Properties predicted by machine learning

When C18H13BrS in P-1, no. 2 is calculated with ML-r2SCAN + spin-orbit coupling, the coefficient α of the SOC-induced valence-band spin splitting is 0.0000 eV Å.
We ran ML-r2SCAN + spin-orbit coupling on ScMo2SbO9 in C2/c and found that its coefficient α of the SOC-induced valence-band spin splitting is 0.0000 eV Å.
When C8H14N2O7S2 in P2 is calculated with ML-r2SCAN + spin-orbit coupling, the coefficient α of the SOC-induced valence-band spin splitting is 0.0002 eV Å.
We ran ML-r2SCAN + spin-orbit coupling on Cs3NaW2S8 in P-3m1, no. 164 and found that its coefficient α of the SOC-induced valence-band spin splitting is 0.0000 eV Å.
When Ta3PoI7 in P3m1, no. 156 is calculated with ML-r2SCAN + spin-orbit coupling, the coefficient α of the SOC-induced valence-band spin splitting is 0.2124 eV Å.
When C13H17NO2Ti in P-1 is calculated with ML-r2SCAN + spin-orbit coupling, the coefficient α of the SOC-induced valence-band spin splitting is 0.0000 eV Å.
We ran ML-r2SCAN + spin-orbit coupling on Na2Pb2TeSe2 in R-3m, no. 166 and found that its coefficient α of the SOC-induced valence-band spin splitting is 0.0000 eV Å.
When RbNaNpBr6 in Pm is calculated with ML-r2SCAN + spin-orbit coupling, the coefficient α of the SOC-induced valence-band spin splitting is 0.1146 eV Å.
We ran ML-r2SCAN + spin-orbit coupling on RaCe(VO4)2 in P-3m1, no. 164 and found that its coefficient α of the SOC-induced valence-band spin splitting is 0.0000 eV Å.
We ran ML-r2SCAN + spin-orbit coupling on Ba3Sr2Ca4Sn3Se3S9 in P4mm, no. 99 and found that its coefficient α of the SOC-induced valence-band spin splitting is 0.1390 eV Å.
We ran ML-r2SCAN + spin-orbit coupling on Ni2PdSnO6 in P21/c and found that its coefficient α of the SOC-induced valence-band spin splitting is 0.0000 eV Å.
When Be6P2NI3 in C2/m is calculated with ML-r2SCAN + spin-orbit coupling, the coefficient α of the SOC-induced valence-band spin splitting is 0.0000 eV Å.